crystal & method & remark & energy of formation ΔE$_f$ [eV per atom] \\
\hline
a-Al$_{0.36}$Bi$_{0.35}$Si$_{0.29}$O$_x$ & ML-r2SCAN+rVV10 & a learned potential made the glass & -2.51 \\
a-ZnGeInO$_x$ (Zn:Ge:In = 76:20:4) & ML-r2SCAN+rVV10 & a learned potential made the glass & -1.63 \\
a-Sn–Sb–Se (5 at.% Sn, 8 at.% Sb and 87 at.% Se) & ML-r2SCAN+rVV10 & a learned potential made the glass & 0.00 \\
a-Al$_{0.39}$Y$_{0.32}$W$_{0.19}$Si$_{0.1}$O$_x$ & ML-r2SCAN+rVV10 & a learned potential made the glass & -3.17 \\
Fe–Hf metallic glass (85 at.% Fe and 15 at.% Hf) & ML-r2SCAN & a learned potential made the glass & 0.06 \\
a-Ge$_{0.43}$Zr$_{0.32}$Ta$_{0.25}$O$_x$ & ML-r2SCAN+rVV10 & a learned potential made the glass & -2.66 \\
amorphous In62Ge20Zn18 oxide & ML-r2SCAN+rVV10 & a learned potential made the glass & -1.75 \\
Fe–Cr–Ge metallic glass (83 at.% Fe, 9 at.% Cr and 8 at.% Ge) & ML-r2SCAN & a learned potential made the glass & 0.15 \\
a-Sn$_{0.29}$Al$_{0.28}$Mg$_{0.26}$Zn$_{0.17}$O$_x$ & ML-r2SCAN+rVV10 & a learned potential made the glass & -2.40 \\
a-B$_{0.68}$Hf$_{0.16}$Ba$_{0.11}$Sr$_{0.05}$O$_x$ & ML-r2SCAN+rVV10 & a learned potential made the glass & -2.93 \\
amorphous B62Sr25Si9P4 oxide & ML-r2SCAN+rVV10 & a learned potential made the glass & -2.81 \\
a-Si–As–Se (18 at.% Si, 26 at.% As and 56 at.% Se) & ML-r2SCAN+rVV10 & a learned potential made the glass & -0.21 \\
a-Nb$_{0.58}$Ta$_{0.37}$W$_{0.05}$O$_x$ & ML-r2SCAN+rVV10 & a learned potential made the glass & -2.87 \\
a-Ge–Te–S (10 at.% Ge, 83 at.% Te and 7 at.% S) & ML-r2SCAN+rVV10 & a learned potential made the glass & 0.09 \\
a-Ge–Te–S (12 at.% Ge, 43 at.% Te and 45 at.% S) & ML-r2SCAN+rVV10 & a learned potential made the glass & -0.03 \\
a-Ag–Ge–Te (23 at.% Ag, 21 at.% Ge and 56 at.% Te) & ML-r2SCAN+rVV10 & a learned potential made the glass & 0.03 \\
a-As–Te (44 at.% As and 56 at.% Te) & ML-r2SCAN+rVV10 & a learned potential made the glass & 0.12 \\
a-Co–C–N–H (53 at.% Co, 5 at.% C, 32 at.% N and 10 at.% H, mass density 2.497 g cm⁻³) & ML-r2SCAN+rVV10 & a learned potential made the glass & 0.23 \\
amorphous Si64Zn20P16 oxide & ML-r2SCAN+rVV10 & a learned potential made the glass & -2.65 \\
a-Si-Zr-Al-O-N (cation ratio Si:Zr:Al = 53:24:23, N/(N+O) = 0.5) & ML-r2SCAN+rVV10 & a learned potential made the glass & -2.17 \\
amorphous Zn73W13Se14 oxide & ML-r2SCAN+rVV10 & a learned potential made the glass & -1.71 \\
a-Hf$_{0.46}$La$_{0.29}$Si$_{0.19}$Zr$_{0.06}$O$_x$ & ML-r2SCAN+rVV10 & a learned potential made the glass & -3.62 \\
a-Si$_{0.56}$Mg$_{0.36}$P$_{0.08}$O$_x$ & ML-r2SCAN+rVV10 & a learned potential made the glass & -2.93 \\
amorphous Nb64Ge25Zr11 oxide & ML-r2SCAN+rVV10 & a learned potential made the glass & -2.66 \\